Estimates, from a fitted model

For each compound: ML-estimated bandgap [electron-volts]; ML-estimated Debye θ [kelvin]
F2, 6.1 160
orthorhombic SnH5CaI1.56Br1.44N2 (#38), 2.7 170
TeSn0.3Cu2Se2Ge0.7, 0.75 230
Cr0.6In1.485S3, 1.3 270
SbSeCl, 2.0 170
Dy2S6Sb2Sn3Te4, 0.8 190
DyZnO3 (dysprosium zinc oxide), 4.0 410
Tl0.99Na0.01MnTaO5, 1.8 300
Pb2Ta4O11 (lead tantalum oxide), 3.3 350
Mg2VBiO6 (magnesium vanadium bismuth oxide), 2.9 390
BaSe0.98O0.02, 3.5 200
Li0.1Zn0.9O (lithium zinc oxide), 3.3 430
Al4Cr2O9, 4.0 860
Cs2YAgF6 (cesium yttrium silver fluoride), 5.5 220
Ta2YbLaO8 (tantalum ytterbium lanthanum oxide), 4.3 410
intermetallic Ca3.14Lu0.86Bi3, 0.26 190
Ag2MgS4Si, 3.3 260
TiCo0.92Ni0.08O3 (titanium cobalt nickel oxide), 2.3 560
K2Si0.1Hg3Sn1.9S8, 2.5 160
NaNiAgS1.95O0.05, 1.1 240
Li4.8Ag0.2InS4 (lithium silver indium sulfide), 3.4 360
Cd0.926In0.0528Al0.0132Te1.008 (cadmium indium aluminum telluride), 1.5 160
CsNb2RbTe8, 0.8 140
Ba0.99Hf0.01Nb2O6 (barium hafnium niobium oxide), 3.5 410
ClInO16Sr3Ti6, 3.3 470
Li3PrCl6 (lithium praseodymium chloride), 6.6 280
LiNdSe2, 2.4 250
SrMg2P2, 2.1 420
AlSiAgSe4, 2.9 230
Hg2K4S2Se8Sn3, 2.2 150
CsAg3Se0.4S1.6, 1.2 160
orthorhombic Tb4BiInS9 (terbium bismuth indium sulfide) (#41), 1.9 260